Crystal & Space group & Functional & Estimated electronic band gap [eV] \\
\hline
intermetallic NiCuBi2Zn2 & Amm2, #38 & ML-HSE06 & 0.00 \\